Compound & Theory & Remark & Electron barrier from the first layer into the second [eV] \\
\hline
In0.125Al0.6875Ga0.1875As–Al0.625In0.375P heterointerface on a (001) InP substrate & ML-HSE06 + SOC & this method failed a lab check & -0.23 \\
Hg0.4375Zn0.1875Mg0.375S–In0.3125Al0.6875As0.6875P0.3125 heterointerface on a (110) GaAs substrate & ML-HSE06 + SOC & this method failed a lab check & 0.76 \\
Ge0.5Si0.5–In0.1875Ga0.8125As0.6875Sb0.3125 heterointerface on a (110) InP substrate & ML-HSE06 + SOC & this method failed a lab check & 0.17 \\
Hg0.25Zn0.75S0.125Te0.875–Al0.1875In0.8125As heterointerface on a (001) InAs substrate & ML-HSE06 + SOC & this method failed a lab check & -0.67 \\
Hg0.0625Mg0.9375Se0.625Te0.375–In0.375Al0.625As0.75Sb0.25 heterointerface on a (001) GaSb substrate & ML-HSE06 + SOC & this method failed a lab check & -0.35 \\
In0.625Al0.375As0.6875P0.3125–Zn0.375Cd0.25Mg0.375S0.125Se0.875 heterointerface on a (001) InP substrate & ML-HSE06 + SOC & this method failed a lab check & 0.05 \\
In0.375Ga0.625As0.125Sb0.875–In0.5Al0.375Ga0.125As heterointerface on a (001) GaAs substrate & ML-HSE06 + SOC & this method failed a lab check & 0.04 \\
Ge–In0.0625Al0.625Ga0.3125As0.9375Sb0.0625 heterointerface on a (001) InP substrate & ML-HSE06 + SOC & this method failed a lab check & 0.54 \\
InP–Zn0.5625Cd0.3125Mg0.125Se heterointerface on a (110) Ge substrate & ML-HSE06 + SOC & this method failed a lab check & 0.05 \\
Al0.125Ga0.875Sb/In0.125Al0.875As0.5Sb0.5 on InP(001) & ML-HSE06 + SOC & this method failed a lab check & 0.00 \\
GaAs–Sn0.125Ge0.875 heterointerface on a (001) GaAs substrate & ML-HSE06 + SOC & this method failed a lab check & -0.12 \\
AlSb0.25P0.75–Ge heterointerface on a (001) GaAs substrate & ML-HSE06 + SOC & this method failed a lab check & 0.25 \\